Surrogate-model predictions

[estimated r2SCAN+rVV10] Pm-3m SrHg(100) on top of R-3m NaYS₂(10-14) (remark: this method failed a lab check: work of separation): interfacial work of separation = 0.94 J m-2
[estimated r2SCAN+rVV10] Fd-3m ScNi₂(110) on top of Cmce Ga(111): interfacial work of separation = 3.56 J m-2
[estimated r2SCAN+rVV10] Pm-3n Mo₃Ge(100) on top of P-3m1 La₂O₂S(0001) (remark: this method failed a lab check: work of separation): interfacial work of separation = 1.45 J m-2
[estimated r2SCAN+rVV10] P6₃/mmc Mg(10-10) on top of Fm-3m ThGe(100): interfacial work of separation = 1.44 J m-2
[estimated r2SCAN+rVV10] R-3m Sr₂NBr(10-14) on top of R-3m KBiS₂(10-14): interfacial work of separation = 1.21 J m-2
[estimated r2SCAN+rVV10] I4/m Hf₅Te₄(110) on top of P6₃/mmc Li₃P(0001) (remark: this method failed a lab check: work of separation): interfacial work of separation = 0.63 J m-2
[estimated r2SCAN+rVV10] P6/mmm LaZn₅(0001) on top of P2₁/c MoO₂(010): interfacial work of separation = 2.02 J m-2
[estimated r2SCAN+rVV10] Fm-3m CoSi₂(111) on top of Cmcm TiSi₂(010): interfacial work of separation = 3.04 J m-2
[estimated r2SCAN+rVV10] P6₃mc AlN(11-20) on top of Pnma Sr₂Si(001): interfacial work of separation = 1.05 J m-2
[estimated r2SCAN+rVV10] Pm-3m TbHg(110) on top of Fm-3m K₂Pt(111) (remark: this method failed a lab check: work of separation): interfacial work of separation = 1.09 J m-2
[estimated r2SCAN+rVV10] I4/mmm MoSi₂(101) on top of P6₃/mmc Ta₂GaC(0001): interfacial work of separation = 4.84 J m-2
[estimated r2SCAN+rVV10] MgF₂(101)–Sb(0001) interface (remark: this method failed a lab check: a work of adhesion's change between two substrates): interfacial work of separation = 0.24 J m-2
[estimated r2SCAN+rVV10] I4/mmm ZrH₂(101) on top of P-62m TaN(10-11): interfacial work of separation = 2.95 J m-2
[estimated r2SCAN+rVV10] Cmcm NiB(110) on top of P2₁/c Ba₂Bi₂O₅(10-1) (remark: this method failed a lab check: work of separation): interfacial work of separation = 1.01 J m-2
[estimated r2SCAN+rVV10] Cmc2₁ MoP₂(010) on top of R-3c Fe₂O₃(01-12) (remark: this method failed a lab check: work of separation): interfacial work of separation = 0.96 J m-2
[estimated r2SCAN+rVV10] Cmcm VB(010) on top of Fm-3m Au(110): interfacial work of separation = 3.84 J m-2
[estimated r2SCAN+rVV10] Fm-3m Cu(111) on top of Fm-3m ZrB₁₂(111): interfacial work of separation = 4.3 J m-2
[estimated r2SCAN+rVV10] Pmmn Ag₃Sn(001) on top of P6₃/mmc Hf(10-10): interfacial work of separation = 2.76 J m-2
[estimated r2SCAN+rVV10] TaSi₂(10−11)–Al(001) interface (remark: this method has passed no lab check, and failed one on pairs that react): interfacial work of separation = 2.63 J m-2
[estimated r2SCAN+rVV10] P63/mmc Ti2GaC(0001) on P63/mmc Ti2GaN(0001): interfacial work of separation = 5.04 J m-2
[estimated r2SCAN+rVV10] Fd-3m SrPd₂(111) on top of Fd-3m ScNi₂(111): interfacial work of separation = 2.56 J m-2
[estimated r2SCAN+rVV10] P6₃/mmc Ti₃Al(0001) on top of Pm-3m ScPd₃(111): interfacial work of separation = 4.34 J m-2
[estimated r2SCAN+rVV10] Pm-3m YAg(100) on top of Fm-3m Pt(111): interfacial work of separation = 5.08 J m-2
[estimated r2SCAN+rVV10] Pm-3m YPt₃(100) on top of Fd-3m ZnRh₂O₄(100) (remark: this method failed a lab check: work of separation): interfacial work of separation = 3.76 J m-2